Values estimated by a neural network.

orthorhombic AsSbSe₃ [Pnma, no. 62], (001)-oriented surface | ML-r²SCAN+rVV10 | estimated gap at face 0.68 eV
tetragonal Tl₂UO₄ (thallium uranate) [I4/mmm, no. 139], (112)-oriented surface | ML-r2SCAN meta-GGA | estimated gap at face 1.64 eV
rhombohedral CaLa₂O₆Zr [R3̄, no. 148], (011̄2)-oriented surface | ML-r2SCAN meta-GGA | estimated gap at face 3.81 eV
monoclinic BaCl₅Mn [Cc, no. 9], (010)-oriented surface | ML-r²SCAN+rVV10 | estimated gap at face 1.07 eV
orthorhombic CaGa₄O₆ [Cmcm, no. 63], (101)-oriented surface | ML-r²SCAN+U | estimated gap at face 2.00 eV
Li3NbO4 [Pmn21], (010) surface | ML-r2SCAN meta-GGA | estimated gap at face 5.53 eV
CdCu2O3 [Cmmm], (010) surface | ML-r2SCAN meta-GGA | estimated gap at face 0.45 eV
monoclinic C₃Na₂ [C2/m, no. 12], (010)-oriented surface | ML-r2SCAN meta-GGA | estimated gap at face 1.94 eV